Learned estimates of DFT results for materials that may not exist

Calculations on Y$_6$RhZn$_5$ (space group Cmmm) with ML-r2SCAN meta-GGA yield a compression modulus of 72 GPa. With ML-r2SCAN+rVV10, we obtain for RhBe (space group F$\bar{4}$3m) a compression modulus of 218 GPa. With ML-r2SCAN meta-GGA, we obtain for In2YH3O3 (space group Imm2) a compression modulus of 94 GPa. Calculations on BaNpO4 (space group Cmmm) with ML-r2SCAN+U yield a compression modulus of 97 GPa. With ML-r2SCAN meta-GGA, we obtain for BaRhIn$_3$ (space group Cmmm) a compression modulus of 55 GPa. With ML-r2SCAN meta-GGA, we obtain for Y$_2$PtSi$_2$ (space group C2/m) a compression modulus of 112 GPa. With ML-r2SCAN+U, we obtain for Co$_2$CrO$_4$H (space group C2) a compression modulus of 162 GPa. With ML-r2SCAN meta-GGA, we obtain for GePt5Si (space group P4/mmm) a compression modulus of 235 GPa.